Estimated by a model fitted to DFT

ML-predicted r2SCAN+rVV10 predicts that ZnTe(100) [F$\bar{4}$3m] on top of SrMg$_{2}$N$_{2}$(0001) [P$\bar{3}$m1] has an ideal work of separation (W$_{sep}$) of 0.9 J m⁻².